Predictions of a model fitted to DFT for materials that may not exist (not calculations)

Calculations on single-layer ZrS3 contacted by Pt (100) with ML-r2SCAN+rVV10 with HSE06 band edges (remark: this method failed a lab check) yield an electron barrier of 0.35 eV.